A fitted model's guesses for real and hypothetical materials (not calculations):

cesium tetrathioarsenate (Cs$_{3}$AsS$_{4}$) (space group P2$_{1}$), at 300 kelvin by ML-r2SCAN+rVV10 -> median group velocity v$_{g}$ of the heat carriers 1.26 km/s
manganese selenate (MnSeO$_{4}$) (space group Pnma), at 300 kelvin by ML-r2SCAN+U -> median group velocity v$_{g}$ of the heat carriers 2.36 km/s
SrScO3 (space group P21/m), at 300 K by ML-r2SCAN+U -> median group velocity v$_{g}$ of the heat carriers 3.03 km/s
Ba$_{2}$Zn$_{2}$O$_{2}$TeSe (space group P3m1), at 300 kelvin by ML-r²SCAN -> median group velocity v$_{g}$ of the heat carriers 1.78 km/s
Al$_{3}$(NH)(NH$_{2}$)N$_{2}$ (space group P2$_{1}$), at 300 kelvin by ML-r²SCAN -> median group velocity v$_{g}$ of the heat carriers 4.53 km/s
CaZn4Sn3O11 (space group P21), at 300 K by ML-r²SCAN -> median group velocity v$_{g}$ of the heat carriers 3.05 km/s
Ba$_{2}$AlGaS$_{5}$ (space group Cmc2$_{1}$), at 300 kelvin by ML-r2SCAN+rVV10 -> median group velocity v$_{g}$ of the heat carriers 2.09 km/s
Ag$_{2}$C$_{3}$S$_{3}$ (space group P$\bar{1}$), at 300 kelvin by ML-r²SCAN -> median group velocity v$_{g}$ of the heat carriers 1.66 km/s
K$_{4}$MnBr$_{6}$ (space group R$\bar{3}$c), at 300 kelvin by ML-r2SCAN+U+rVV10 -> median group velocity v$_{g}$ of the heat carriers 1.58 km/s
BaTe$_{2}$Se$_{5}$O$_{2}$ (space group P1), at 300 kelvin by ML-r2SCAN+rVV10 -> median group velocity v$_{g}$ of the heat carriers 1.36 km/s
Rb2LiPO4 (space group Cmc21), at 300 K by ML-r²SCAN -> median group velocity v$_{g}$ of the heat carriers 2.03 km/s
YSbTe3PbS2 (space group Imm2), at 300 K by ML-r2SCAN+rVV10 -> median group velocity v$_{g}$ of the heat carriers 1.50 km/s
Bi$_{6}$WO$_{12}$ (space group R$\bar{3}$), at 300 kelvin by ML-r²SCAN -> median group velocity v$_{g}$ of the heat carriers 1.84 km/s
Zn2S3 (space group I41md), at 300 K by ML-r2SCAN+rVV10 -> median group velocity v$_{g}$ of the heat carriers 2.44 km/s
Sr$_{2}$MnTiO$_{6}$ (space group P4/mmm), at 300 kelvin by ML-r2SCAN+U -> median group velocity v$_{g}$ of the heat carriers 3.79 km/s
KSc$_{2}$InS$_{4}$ (space group P2/m), at 300 kelvin by ML-r²SCAN -> median group velocity v$_{g}$ of the heat carriers 2.33 km/s
NaAg$_{2}$TaS$_{4}$ (space group I$\bar{4}$2m), at 300 kelvin by ML-r2SCAN+rVV10 -> median group velocity v$_{g}$ of the heat carriers 1.34 km/s
Sm$_{4}$Sn$_{7}$WO$_{20}$ (space group R3m), at 300 kelvin by ML-r²SCAN -> median group velocity v$_{g}$ of the heat carriers 2.80 km/s
CrPd$_{2}$Se$_{3}$F$_{16}$ (space group I4/mmm), at 300 kelvin by ML-r2SCAN+U -> median group velocity v$_{g}$ of the heat carriers 1.94 km/s
Rb2Zn2Be2C3O11 (space group Imma), at 300 K by ML-r²SCAN -> median group velocity v$_{g}$ of the heat carriers 2.21 km/s
Be$_{3}$NF$_{3}$ (space group Pm$\bar{3}$m), at 300 kelvin by ML-r²SCAN -> median group velocity v$_{g}$ of the heat carriers 5.85 km/s
Li$_{16}$Hf$_{8}$WMo$_{7}$O$_{48}$ (space group P1), at 300 kelvin by ML-r2SCAN+U -> median group velocity v$_{g}$ of the heat carriers 2.96 km/s
Sr$_{4}$O$_{3}$F$_{2}$ (space group C2/m), at 300 kelvin by ML-r²SCAN -> median group velocity v$_{g}$ of the heat carriers 2.57 km/s
Cu$_{3}$NiO$_{6}$ (space group P2$_{1}$), at 300 kelvin by ML-r2SCAN+U -> median group velocity v$_{g}$ of the heat carriers 3.40 km/s
ThRhAs (space group F$\bar{4}$3m), at 300 kelvin by ML-r2SCAN+rVV10 -> median group velocity v$_{g}$ of the heat carriers 1.96 km/s
Mn$_{2}$TiS$_{6}$ (space group C2/m), at 300 kelvin by ML-r2SCAN+rVV10 -> median group velocity v$_{g}$ of the heat carriers 3.21 km/s
Sr$_{3}$Mn$_{2}$TiO$_{9}$ (space group P$\bar{3}$m1), at 300 kelvin by ML-r2SCAN+U -> median group velocity v$_{g}$ of the heat carriers 3.81 km/s
Ba$_{4}$CrTiS$_{8}$ (space group Pmc2$_{1}$), at 300 kelvin by ML-r²SCAN -> median group velocity v$_{g}$ of the heat carriers 1.93 km/s
TaBe$_{2}$CrCd$_{6}$Te$_{12}$ (space group P$\bar{1}$), at 300 kelvin by ML-r2SCAN+rVV10 -> median group velocity v$_{g}$ of the heat carriers 1.50 km/s
NdOBr (space group R-3m), at 300 K by ML-r2SCAN+rVV10 -> median group velocity v$_{g}$ of the heat carriers 2.21 km/s
TlWOCl$_{4}$ (space group C2/m), at 300 kelvin by ML-r2SCAN+U -> median group velocity v$_{g}$ of the heat carriers 2.02 km/s
bismuth cobaltite (BiCoO$_{3}$) (space group R3c), at 300 kelvin by ML-r2SCAN+U -> median group velocity v$_{g}$ of the heat carriers 2.55 km/s